Read every value below as a machine-learned estimate of what the stated method would give, not as a calculation or measurement. Some random noise has been added.

The short answer is that the surrogate r2SCAN best-site segregation energy for one Li atom in an interstitial position at the buried interface of Ir2Si-covered SiGe(001) (remark: an idealized interface) is -0.7 eV.
Surrogate HSE06 | SiGe, ordered as zinc blende (the real alloy is random) with Ta at an interstitial site sitting right next to the Al_i defect | binding energy (drop in energy from two distant neutral defects to one neutral pair) | 0.9 eV
We report the surrogate r2SCAN dopant segregation energy for an extra Sc atom between lattice sites at the boundary between Ge(001) and a film of Y (remark: an idealized interface) as about -2.1 eV.
Evaluating the binding energy for the nearest-neighbour configuration of a single C atom replacing Ge and the Ga-on-Ge substitution in Ge (remark: all defects neutral) with surrogate HSE06 gives 0.27 eV.
Modelling ZrMo2 on Si(001) with Zn substituting for Si at the interface (remark: an idealized interface) with surrogate r2SCAN, one finds that the dopant segregation energy (positive if the dopant prefers the semiconductor interior to every interface site) is -2.4 eV.
Q: What is the surrogate HSE06 neutral-pair binding energy for the Pd interstitial next to an interstitial Na atom in zinc-blende GaAs? A: 1.32 eV.
Density functional theory with surrogate r2SCAN puts the segregation energy per atom (most stable interface position minus a position inside the semiconductor) for the Ni3Si (Cu3Au type)/Ge(110) interface with the Mo interstitial (remark: an idealized interface) at -3.0 eV.
With exchange and correlation described by surrogate HSE06, the pairwise binding energy for La occupying one Si site adjacent to a single Fe atom replacing Si in SiGe (F-43m) (remark: all defects neutral) is 0.89 eV.
Question: For the W(110)/aluminium diboride-type ScB2(10-11) interface with O at a dose of 1.2e15 cm^-2 (remark: this method has passed no lab check, and failed one on pairs that react), what is the work of adhesion (energy per area to part the interface into relaxed surfaces, leaving the impurity where the energy is lower) in surrogate r2SCAN+rVV10? Answer: 1.4 J/m².
As for the RuAl(110)/Hf-ended SrHfO3(101) (orthorhombic perovskite structure) interface after the addition of Cl at 11.3 atoms per nm² (remark: this method failed a lab check: a work of adhesion's change between two substrates), the relaxed film-substrate work of separation with surrogate r2SCAN+rVV10 comes out at 0.6 J/m2.
